Surrogate-model predictions

diamond cubic elemental silicon (#227), complex of substitutional vanadium and substitutional Be | estimated HSE06 | complex binding energy for neutral pair from neutral constituents (positive = bound): 1.85 eV
c-In2O3, 1NN complex of an interstitial K atom with an interstitial Na atom | ML-estimated HSE06 | charge-conserving binding energy for K_i(+1) + Na_i(+1) → K_i–Na_i(+2): -0.22 eV
bulk 2H-MoS2, Al on Mo's site next to F on S's site | surrogate HSE06 | binding energy for E_F pinned at the valence band's top: 1.3 eV
wurtzite GaN, interstitial Ga immediately neighbouring La at a site normally held by Ga | estimated HSE06 | defect-pair binding energy for La_Ga(0) + Ga_i(+1) + 2 e⁻ → La_Ga–Ga_i(-1): 0.52 eV
polar orthorhombic HfO2, nickel atom at an interstitial site beside lutetium on the hafnium site | estimated HSE06 (remark: shallow levels aren't counted) | ε(-2/-3) referenced to the valence band edge: 5.51 eV
Ge, Co on the Ge site paired with a Ge vacancy [+1], diamond-cubic | estimated HSE06 | migration barrier: 1.03 eV
h-BN (P63/mmc), Si_B-F_i pair | ML-HSE06 | binding energy for Si_B(+1) + F_i(-1) → Si_B–F_i(0): 2.04 eV
alpha-quartz SiO2 (P3221), Al_Si-Na_Si pair | surrogate HSE06 | neutral binding energy: 2.11 eV
fluorite CaF2, interstitially diffusing Co in charge state 0 | surrogate r2SCAN | activation energy for migration: 0.98 eV
HfZrO4 (Pc), complex of a Ge atom occupying a Zr site and Li on the Zr site, an ordered alloy | estimated HSE06 | reaction energy gain for Ge_Zr(0) + Li_Zr(-3) → Ge_Zr–Li_Zr(-3): 0.42 eV
zinc-blende GaP (F-43m), substitutional As on the P site paired with Mg occupying one Ga site at nearest-neighbour distance | estimated HSE06 (remark: shallow levels aren't counted) | ε(0/-1) referenced to the valence band edge: 0.13 eV
rutile TiO2, Mg on Ti's site next to Nb on Ti's site | ML-HSE06 | neutral-state association energy: 2.77 eV
α-Al2O3, Ge in place of one Al atom paired with I substituting for O | surrogate HSE06 (remark: shallow levels aren't counted) | transition level below conduction band (+3/+2): 7.94 eV
bulk 2H-WS2, Zr on the W sublattice paired with one Nb atom in place of a host W atom at nearest-neighbour distance | ML-estimated HSE06 | charge-neutral pair binding energy: -0.06 eV
tetragonal SnO, complex of germanium in place of one tin atom and germanium substituting for tin | ML-estimated HSE06 | binding energy of the neutral pair: -0.03 eV
rhombohedral LaAlO3, In in place of one Al atom paired with W on the La site | surrogate HSE06 (remark: shallow levels aren't counted) | transition level above valence band (+1/0): 4.09 eV